Predictions of a model fitted to DFT for materials that may not exist (not calculations):

| Crystal | Theory | Remark | Metal gate effective work function [eV] |
|---|---|---|---|
| crystalline NiW on amorphous SiO2 | ML-r²SCAN | a learned potential made the glass; this method failed a lab check | 4.4 |
| a-HfSiO4–Os3W interface | ML-r²SCAN | a learned potential made the glass; this method failed a lab check | 4.6 |
| a-ZrO2–Fe3Zr interface | ML-r²SCAN | a learned potential made the glass; this method failed a lab check | 3.8 |
| a-Al2O3–crystalline Mo3W interface, interfacial oxygen 4.5 nm⁻² | ML-r²SCAN | a learned potential made the glass; this method failed a lab check | 4.5 |
| a-SiO2–Tl3Sb interface | ML-r²SCAN | a learned potential made the glass; this method failed a lab check | 3.7 |
| Cu3Mo on amorphous ZrO2 | ML-r²SCAN | a learned potential made the glass; this method failed a lab check | 4.0 |
| a-HfO2–largely disordered CdSc interface, interfacial oxygen 2 nm⁻² | ML-r²SCAN | a learned potential made the glass; this method failed a lab check | 3.4 |
| a-HfSiO4–LaPt interface, interfacial oxygen 2 nm⁻² | ML-r²SCAN | a learned potential made the glass; this method failed a lab check | 3.8 |
| a-Al2O3–largely disordered MgRu interface | ML-r²SCAN | a learned potential made the glass; this method failed a lab check | 3.6 |
| a-ZrO2–FePt interface | ML-r²SCAN | a learned potential made the glass; this method failed a lab check | 4.7 |
| a-ZrO2–Fe3W interface | ML-r²SCAN | a learned potential made the glass; this method failed a lab check | 4.2 |
| a-ZrO2–AlSb interface | ML-r²SCAN | a learned potential made the glass; this method failed a lab check | 3.7 |